Estimates, from a fitted model

Columns: ML-estimated average atomic volume [Å³]; ML-estimated Debye temperature [K]
BEuO4Sr | 12.94 394
HfVSi | 15.99 373
Ca2ZnWO6 | 11.70 436
K3CaGeP3F24 | 14.52 236
Fe0.79Tb0.21Te2 | 24.4 243
Gd0.3Ce0.7Br3 | 31.0 164
NaH5C3SO2 [P21/c] | 11.13 295
Ba2LiInGe2 | 28.6 220
AlBiMnTe4 [I-4] | 31.6 162
Te0.75O0.25 | 26.6 166
NaGaSiH2O5 | 11.16 458
SiCBr3F3 | 24.6 130
NdAg6C5O7 | 14.01 240
Rb2Ba3Te4 | 44.3 140
H12PtN4S2I4 | 15.65 172
Ba6AsPt2ClO10 | 19.29 253